ML-r2SCAN+rVV10 with HSE06 band edges gives rhombohedral Fe2O3 (01-12)/hexagonal CuAlO2 (11-20) a VBM of Fe2O3 relative to CuAlO2 of -1.00 eV.